| formula | functional | remark | formation energy [eV/atom] |
|---|---|---|---|
| (SnO2)0.703(In2O3)0.081(TeO2)0.141(ZnO)0.076 glass | ML-r2SCAN+rVV10 | a learned potential made the glass | -1.70 |
| amorphous Si9Se77Te14 | ML-r2SCAN+rVV10 | a learned potential made the glass | -0.03 |
| amorphous Hf36Ta34Ge30 oxide | ML-r2SCAN+rVV10 | a learned potential made the glass | -2.87 |
| Ge40Te22Se38 glass | ML-r2SCAN+rVV10 | a learned potential made the glass | -0.08 |
| As19Sb10Se71 glass | ML-r2SCAN+rVV10 | a learned potential made the glass | -0.03 |
| (HfO2)0.693(K2O)0.307 glass | ML-r2SCAN+rVV10 | a learned potential made the glass | -3.18 |
| (Ta2O5)0.471(TiO2)0.279(ZnO)0.25 glass | ML-r2SCAN+rVV10 | a learned potential made the glass | -2.92 |
| a-Sn0.37Zn0.29W0.18Si0.16Ox | ML-r2SCAN+rVV10 | a learned potential made the glass | -2.01 |
| amorphous W38Zn29Ba19S14 oxide | ML-r2SCAN+rVV10 | a learned potential made the glass | -2.32 |
| amorphous Hf69Zr31 oxynitride with 27% N | ML-r2SCAN+rVV10 | a learned potential made the glass | -3.13 |
| B11C51H38 glass (at.%, 2.536 g/cm3) | ML-r2SCAN+rVV10 | a learned potential made the glass | 0.31 |
| (Sc2O3)0.504(TiO2)0.496 glass | ML-r2SCAN+rVV10 | a learned potential made the glass | -3.64 |
| (SiO2)0.576(TiO2)0.337(Al2O3)0.087 glass | ML-r2SCAN+rVV10 | a learned potential made the glass | -3.07 |
| amorphous Fe71Si17B12 | ML-r2SCAN meta-GGA | a learned potential made the glass | -0.05 |
| (B2O3)0.745(WO3)0.182(Al2O3)0.073 glass | ML-r2SCAN+rVV10 | a learned potential made the glass | -2.52 |
| Ge7Sb23Se70 glass | ML-r2SCAN+rVV10 | a learned potential made the glass | -0.12 |